Surrogate-model predictions for materials that may not exist (not simulated directly):

With ML-DFT (r2SCAN), we obtain for orthorhombic Rh2Pt3Ni4Nb3 (Pmm2, orthorhombic) a single-crystal elastic constant C13 of 181 GPa.
With ML-r2SCAN+rVV10, we obtain for orthorhombic Bi2Se2O (Immm, orthorhombic) a single-crystal elastic constant C13 of 25 GPa.
Calculations on tetragonal Nb7Ta5 (P4_2/mnm, tetragonal) with ML-DFT (r2SCAN) yield a single-crystal elastic constant C13 of 153 GPa.
With ML-DFT (r2SCAN), we obtain for hexagonal Rh2HfYAs2 (P6_3/mmc, hexagonal) a single-crystal elastic constant C13 of 90 GPa.
Calculations on hexagonal Bi2OsZr3Hf3 (P-62m, hexagonal) with ML-DFT (r2SCAN) yield a single-crystal elastic constant C13 of 86 GPa.
Calculations on hexagonal Hf6Al9Si3Ni2Rh6W (P-6m2, hexagonal) with ML-DFT (r2SCAN) yield a single-crystal elastic constant C13 of 125 GPa.
Calculations on orthorhombic VCr2GaN2 (Cmcm, orthorhombic) with ML-DFT (r2SCAN) yield a single-crystal elastic constant C13 of 87 GPa.
Calculations on orthorhombic FeRhCrTi (Pmmm, orthorhombic) with ML-DFT (r2SCAN) yield a single-crystal elastic constant C13 of 122 GPa.
Calculations on La2MgGeN (P4/mmm) with ML-DFT (r2SCAN) yield a single-crystal elastic constant C13 of 49 GPa.
With ML-DFT (r2SCAN), we obtain for Sm6Ir2O (P21/c) a single-crystal elastic constant C13 of 55 GPa.
Calculations on monoclinic C4H4V2CuN8O6 (P2_1/c, monoclinic) with ML-r2SCAN+rVV10 yield a single-crystal elastic constant C13 of 23 GPa.
With ML-DFT (r2SCAN), we obtain for trigonal Ta2SrRa3O9 (P-3m1, trigonal) a single-crystal elastic constant C13 of 73 GPa.